formula	space group	system	method	vacuum work function [eV]
TaVMo14	Cmmm	(010) surface	ML-r2SCAN meta-GGA	4.56
Au4Ir7Ce	P-1	(120) surface	ML-r2SCAN meta-GGA	4.81
SnHfRu2	P4/mmm	(113) surface	ML-r2SCAN meta-GGA	4.04
GdThGe2	Pnma	(112) surface	ML-r2SCAN+rVV10	3.64